{"compound": "CdGa4As4Te", "space_group": "R3m", "method": "ML-r2SCAN", "isotopically pure average lattice thermal conductivity at 300 K (r2SCAN, BTE) [W/(m K)]": 9}
{"compound": "rubidium bismuth oxide (Rb₃BiO₄)", "space_group": "P2/c, #13", "system": "temperature: 300 K", "method": "ML-r2SCAN", "isotopically pure lattice thermal conductivity [W/(m K)]": 1.1}
{"compound": "palladium titanium oxide (PdTiO₄)", "space_group": "Pmn2₁, #31", "system": "temperature: 300 K", "method": "ML-r2SCAN", "isotopically pure lattice thermal conductivity [W/(m K)]": 13}
{"compound": "CsScSb₂Te₅", "space_group": "Pnma, #62", "system": "temperature: 300", "method": "ML-r2SCAN+rVV10", "isotopically pure average lattice thermal conductivity at 300 K (r2SCAN, BTE) [W/(m K)]": 0.6}
{"compound": "Rb₁₂Ca₂La₂Be₉O₂₀", "space_group": "C2, #5", "system": "temperature: 300 K", "method": "ML-r2SCAN", "isotopically pure lattice thermal conductivity [W/(m K)]": 0.9}
{"compound": "Cs2SiTe4P2Pb2", "space_group": "P21/m", "system": "temperature: 300", "method": "ML-r2SCAN+rVV10", "isotopically pure average lattice thermal conductivity at 300 K (r2SCAN, BTE) [W/(m K)]": 0.28}
{"compound": "Sc₃Al₁₀Bi₃B₂O₂₂", "space_group": "P-42₁m, #113", "system": "temperature: 300 K", "method": "ML-r2SCAN", "isotopically pure lattice thermal conductivity [W/(m K)]": 7}
{"compound": "zirconium indium tin oxide (Zr₇In₂Sn₁₆O₄₉)", "space_group": "P2₁/c, #14", "system": "temperature: 300 K", "method": "ML-r2SCAN", "isotopically pure lattice thermal conductivity [W/(m K)]": 10}
{"compound": "La₄Pd₂O₇S₃", "space_group": "Pm, #6", "system": "temperature: 300 K", "method": "ML-r2SCAN", "isotopically pure lattice thermal conductivity [W/(m K)]": 3.1}
{"compound": "lithium lutetium magnesium sulfide (LiLuMg₆S₈)", "space_group": "R3m, #160", "method": "ML-r2SCAN", "isotopically pure average lattice thermal conductivity at 300 K (r2SCAN, BTE) [W/(m K)]": 8}
{"compound": "ordered PoZnTe₀.₅Se₁.₅", "space_group": "P-1, #2", "system": "temperature: 300 K", "method": "ML-r2SCAN+rVV10", "isotopically pure lattice thermal conductivity [W/(m K)]": 1.5}
{"compound": "LiGaAl₂As₂Se₂", "space_group": "Cmm2, #35", "method": "ML-r2SCAN", "isotopically pure average lattice thermal conductivity at 300 K (r2SCAN, BTE) [W/(m K)]": 20}
{"compound": "InRuF6", "space_group": "R-3", "system": "at 300 K", "method": "ML-r2SCAN", "isotopically pure lattice thermal conductivity [W/(m K)]": 7}
{"compound": "lithium calcium boride (LiCaB₉)", "space_group": "C2/m, #12", "system": "temperature: 300 K", "method": "ML-r2SCAN", "isotopically pure lattice thermal conductivity [W/(m K)]": 15}
{"compound": "calcium titanium rhenium oxide (Ca₂TiReO₆)", "space_group": "P2₁/c, #14", "method": "ML-r2SCAN", "isotopically pure average lattice thermal conductivity at 300 K (r2SCAN, BTE) [W/(m K)]": 6}
{"compound": "Ba2ZrSnSeS5", "space_group": "C2", "method": "ML-r2SCAN+rVV10", "isotopically pure average lattice thermal conductivity at 300 K (r2SCAN, BTE) [W/(m K)]": 1.1}
{"compound": "SnGe2Se3", "space_group": "P3m1", "system": "at 300 K", "method": "ML-r2SCAN+rVV10", "isotopically pure lattice thermal conductivity [W/(m K)]": 1.6}
{"compound": "BeGeN2", "space_group": "I-42d", "system": "at 300 K", "method": "ML-r2SCAN", "isotopically pure lattice thermal conductivity [W/(m K)]": 97}
{"compound": "Li₃Ca₂PN₄", "space_group": "C2/m, #12", "system": "temperature: 300 K", "method": "ML-r2SCAN", "isotopically pure lattice thermal conductivity [W/(m K)]": 5}
{"compound": "Sc4Sn2TeS7", "space_group": "Cmcm", "system": "at 300 K", "method": "ML-r2SCAN+rVV10", "isotopically pure lattice thermal conductivity [W/(m K)]": 2.1}
{"compound": "CdIn2Se2S2", "space_group": "R3", "method": "ML-r2SCAN", "isotopically pure average lattice thermal conductivity at 300 K (r2SCAN, BTE) [W/(m K)]": 4}
{"compound": "calcium magnesium nickel fluoride (CaMg₂NiF₈)", "space_group": "Cmmm, #65", "system": "temperature: 300 K", "method": "ML-r2SCAN", "isotopically pure lattice thermal conductivity [W/(m K)]": 8}
{"compound": "lead strontium sulfide (PbSrS₃)", "space_group": "Pnma, #62", "system": "temperature: 300", "method": "ML-r2SCAN+rVV10", "isotopically pure average lattice thermal conductivity at 300 K (r2SCAN, BTE) [W/(m K)]": 1.5}
{"compound": "tin cobalt oxide (Sn₃CoO₄)", "space_group": "Pmn2₁, #31", "system": "temperature: 300 K", "method": "ML-r2SCAN+U", "isotopically pure lattice thermal conductivity [W/(m K)]": 4}